Surrogate-model predictions

I41/a BaMoO4(101) on I-4 Cu2ZnSnS4(001) by ML-predicted r²SCAN+rVV10 → ideal work of separation 0.6 J m⁻²